Estimates for ideal, clean interfaces

crystal & functional & remark & work of separation [J/m²] \\
\hline
Pt$_{3}$Sn(111)–Al-terminated LiAlO$_{2}$(101) interface & surrogate r2SCAN+rVV10 & this method failed a lab check: a work of adhesion's change between two substrates & 1.26 \\
D8m W$_{5}$Si$_{3}$(110) on orthorhombic ScGe(001) & surrogate r2SCAN+rVV10 & - & 3.02 \\
cubic FeCo(110) on hexagonal LaCu$_{2}$(0001) & surrogate r2SCAN+rVV10 & - & 3.05 \\
trigonal Sb$_{2}$Te(0001) on tetragonal Mn$_{3}$Ga(001) & surrogate r2SCAN+rVV10 & - & 1.69 \\